Surrogate-model predictions

## YOF in No. 166, vanadium diffusing interstitially, rhombohedral, 3+ charge state
ML-estimated r2SCAN results
migration barrier: 1.92 eV

## SiC in No. 186, V_C-mediated As_C diffusion, 4H, 1+ charge state
estimated HSE06 results
migration barrier: 5.42 eV

## Si in No. 227, V_Si-mediated F_Si diffusion, diamond-cubic, 1- charge state
ML-r2SCAN results
migration barrier: 1.94 eV

## InGaAs2 in No. 115, V_As-mediated F_As diffusion, ordered zinc-blende, 1+ charge state
ML-estimated HSE06 results
migration barrier: 2.46 eV

## CdTe in F-43m, Si migration by the interstitial mechanism, zinc-blende, charge 0
ML-r2SCAN results
migration barrier: 0.57 eV

## La2O3 in No. 164, Ni diffusing interstitially, hexagonal, 1+ charge state
estimated r2SCAN results
migration barrier: 0.67 eV

## AlAs in No. 216, S diffusing interstitially, zinc-blende, 2- charge state
surrogate HSE06 results
migration barrier: 1.37 eV

## Y3Al5O12 in Ia-3d, Ta migration by the interstitial mechanism, garnet, charge +5
surrogate r2SCAN results
migration barrier: 1.79 eV

## GaSb in No. 216, Pt diffusing interstitially, zinc-blende, neutral charge state
ML-predicted HSE06 results
migration barrier: 0.51 eV